Machine-learning estimates, not calculations

1. 4H-carborundum, Si–Au defect pair (Si_C–Au_C): ML-estimated HSE06 hybrid DFT (remark: shallow levels aren't counted) transition level above valence band (0/-1) 1.62 eV